Estimated by a model fitted to DFT

Ti (10-10) [P6_3/mmc]/SrMg2Sb2 (10-11) [P-3m1] junction; surrogate r²SCAN+rVV10 (remark: this method failed a lab check: work of separation); work of separation: 1.6 J/m²